Machine-learning estimates, not calculations

Q: What does estimated HSE06 give for a platinum–silicon defect pair (Pt_Si–Siᵢ) in silicon-I?
A: The E_bind for neutral pair from neutral constituents (positive if bound) is 2.51 eV.

Task: estimate the ML-estimated HSE06 result for a bromine–vacancy defect pair (BrN–VN) in beta-silicon nitride.
Answer: E_bind for Br_N[−2] + v_N[−1] ⇌ (Br_N–v_N)[−3] (positive if bound) 1.86 eV

Q: What does estimated HSE06 give for a titanium–zirconium defect pair (TiSi–ZrSi) in 4H-silicon carbide?
A: The E_bind for Ti_Si[−1] + Zr_Si[0] ⇌ (Ti_Si–Zr_Si)[−1] (positive if bound) is 0.29 eV.

Task: estimate the surrogate HSE06 result for Ba on Zr's site next to Sc on Zr's site in monoclinic ZrO2 (space group P21/c).
Answer: E_bind for Ba_Zr[0] + Sc_Zr[−1] ⇌ (Ba_Zr–Sc_Zr)[−1] (positive if bound) 0.71 eV

Task: estimate the ML-estimated HSE06 result for interstitial Cu next to interstitial H in monoclinic HfO2 (space group P21/c).
Answer: E_bind for Cuᵢ[−1] + Hᵢ[−1] ⇌ (Cuᵢ–Hᵢ)[−2] (positive if bound) 0.15 eV